To the reader: each result here is what a machine-learned model estimates the named functional would give, not a calculation or measurement. Some random noise has been added.

The ML-HSE06 number for the complex binding energy (sum of the two neutral formation energies minus that of the neutral pair) of Sb substituting for Ge directly beside a substitutional O atom in germanium is about 1.1 eV.
The table lists the ML-r2SCAN interface segregation energy (lowest-energy interface site minus semiconductor bulk site) for the Ca5Ge3/Si(110) interface with S on the Si sublattice (remark: an idealized interface) as -2.99 eV.
Our ML-HSE06 estimate of the pair stabilization energy (energy saved by combining two neutral defects into a neutral complex) for one W atom in place of a host Ga atom and an interstitial H atom on neighbouring sites in InGaAs2 is about 1.9 eV.
The ML-r2SCAN+rVV10 impurity-modified work of separation for an overlayer of Be(0001) on B-ended TaB2(0001) (aluminium diboride structure) with 6.9e14 atoms/cm² of S at the buried interface (remark: this method has passed no lab check, and failed one on pairs that react) is 0.9 J/m².
Method: ML-r2SCAN; property: relaxed work of separation; structure: Rh(111) on MgO(110) (rock salt structure) with an amount of Zr equivalent to 0.30 ML trapped beneath the film (remark: not checked against measurements); value: about 2.52 J/m2.
ML-r2SCAN+rVV10 relaxed adhesion energy (work per area to split the interface, minimized over which surface keeps the impurity) for Fe(110) bonded to Pd-ended delafossite-type PdCoO2(0001) with Cl at 0.75 monolayer coverage in between (remark: this method has passed no lab check, and failed one on pairs that react): 2.4 J/m².
In ML-r2SCAN+rVV10, the relaxed film-substrate work of separation associated with LiNbO3(11-20) (lithium niobate structure) coated with Sn(100), with C at 1/2 monolayer coverage at the boundary (remark: this method failed a lab check: a work of adhesion's change between two substrates) is 0.5 J/m2.
In the ML-r2SCAN description of BiOCl(001) (matlockite structure) covered first with 1/2 ML of H and then with Ni(001) (remark: not checked against measurements), the interfacial work of separation is 0.22 J/m².
For reference, the ML-HSE06 binding energy (cost of moving the two defects far apart, all species neutral) for a single Br atom replacing Si adjacent to C on a host lattice site in Si is 1.2 eV.
ML-r2SCAN puts the relaxed work of adhesion for the Pt(111)/ZrO2(001) (baddeleyite structure) interface with Cr at 7.5 atoms per nm² (remark: not checked against measurements) at 1.6 J/m2.
Result for one Co atom in an interstitial position as a nearest neighbour of the B interstitial in germanium, ML-HSE06 level, neutral complex binding energy: 2.01 eV.
When Ca substituting for Si and Na at a site normally held by Si side by side in Si (Fd-3m) is treated with ML-HSE06, the pairing energy (isolated neutral defects minus neutral pair, positive if bound) is 2.9 eV.
